Estimated by a model fitted to DFT

Task: estimate the estimated HSE06 result for Fe at an interstitial site in the first coordination shell of a single Cl atom replacing N in wurtzite GaN.
Answer: binding energy of the complex formed via Cl_N(+2) + Fe_i(+1) → Cl_N–Fe_i(+3) -1.21 eV

Q: What does ML-estimated HSE06 give for substitutional As on the O site as a nearest neighbour of an empty Zr lattice site in monoclinic ZrO2 (remark: shallow levels aren't counted)?
A: The ε(+5/+3) − E_V is 0.98 eV.